# Approximate values from a learned model for materials that may not exist

Be4Te3Se (P-43m) / ML-r²SCAN+rVV10 / average LTC at 300 K excluding isotope scattering, from r2SCAN Boltzmann transport calculations 65 W/m-K
Ra3NiTa2O9 (P-3m1), at 300 K / ML-r²SCAN+U / isotopically pure lattice thermal conductivity 5.6 W/m-K
GeTe2O6 (#15), temperature: 300 / ML-r²SCAN / average LTC at 300 K excluding isotope scattering, from r2SCAN Boltzmann transport calculations 2.93 W/m-K
KLiAgPS4 (I-4) / ML-r²SCAN+rVV10 / average LTC at 300 K excluding isotope scattering, from r2SCAN Boltzmann transport calculations 0.87 W/m-K